Properties predicted by machine learning for real and hypothetical materials (not calculations).

ML-r2SCAN+rVV10 run on gold (111)/dinickel boride (112) (CuAl2 type) interface (remark: this method failed a lab check) finished: reversible work per unit area to separate the interface into two free surfaces = 2.89 J/m²
ML-r2SCAN+rVV10 run on Pb(001) on CaF2(110) (fluorite structure) (remark: this method failed a lab check) finished: reversible work per unit area to separate the interface into two free surfaces = 0.30 J/m²
ML-r2SCAN+rVV10 run on rhenium (0001)/gallium oxide (01−12) (corundum structure) interface (remark: this method failed a lab check) finished: reversible work per unit area to separate the interface into two free surfaces = 2.01 J/m²
ML-r2SCAN+rVV10 run on tantalum (110)/pentatungsten trisilicide (101) (W5Si3 type) interface (remark: this method failed a lab check) finished: reversible work per unit area to separate the interface into two free surfaces = 4.92 J/m²
ML-r2SCAN+rVV10 run on ruthenium aluminide (110)/nickel germanide (111) (MnP type) interface (remark: this method failed a lab check) finished: reversible work per unit area to separate the interface into two free surfaces = 3.28 J/m²
ML-r2SCAN+rVV10 run on rhodium (001)/Ti-terminated titanium aluminum carbide 312 (0001) (312 MAX type) interface (remark: this method failed a lab check) finished: reversible work per unit area to separate the interface into two free surfaces = 6.26 J/m²
ML-r2SCAN+rVV10 run on lead (001)/Ga-terminated Ti₂GaC (0001) (211 MAX type) interface (remark: this method failed a lab check) finished: reversible work per unit area to separate the interface into two free surfaces = 1.22 J/m²
ML-r2SCAN+rVV10 run on silver (001)/calcium zirconate (001) (orthorhombic perovskite type) interface (remark: this method failed a lab check) finished: reversible work per unit area to separate the interface into two free surfaces = 0.84 J/m²
ML-r2SCAN+rVV10 run on Co(0001) on TiSi2(111) (C49 structure) (remark: this method failed a lab check) finished: reversible work per unit area to separate the interface into two free surfaces = 3.62 J/m²
ML-r2SCAN+rVV10 run on Ni(111) on MoB(110) (α-MoB structure) (remark: this method failed a lab check) finished: reversible work per unit area to separate the interface into two free surfaces = 4.26 J/m²
ML-r2SCAN+rVV10 run on CuPd (110)/calcium fluoride (110) (fluorite type) interface (remark: this method failed a lab check) finished: reversible work per unit area to separate the interface into two free surfaces = 0.60 J/m²
ML-r2SCAN+rVV10 run on niobium (110)/Si-terminated trimolybdenum silicide (110) (A15 type) interface (remark: this method failed a lab check) finished: reversible work per unit area to separate the interface into two free surfaces = 4.31 J/m²
ML-r2SCAN+rVV10 run on scandium trialuminide (111)/Zr-terminated calcium zirconate (010) (orthorhombic perovskite type) interface (remark: this method failed a lab check) finished: reversible work per unit area to separate the interface into two free surfaces = 1.32 J/m²
ML-r2SCAN+rVV10 run on indium (101)/Al-terminated aluminum diboride (0001) (aluminium diboride type) interface (remark: this method failed a lab check) finished: reversible work per unit area to separate the interface into two free surfaces = 1.24 J/m²
ML-r2SCAN+rVV10 run on potassium (110)/disilicon dinitride oxide (110) (sinoite type) interface (remark: this method failed a lab check) finished: reversible work per unit area to separate the interface into two free surfaces = 1.17 J/m²
ML-r2SCAN+rVV10 run on tantalum (110)/calcium titanate (100) (orthorhombic perovskite type) interface (remark: this method failed a lab check) finished: reversible work per unit area to separate the interface into two free surfaces = 2.27 J/m²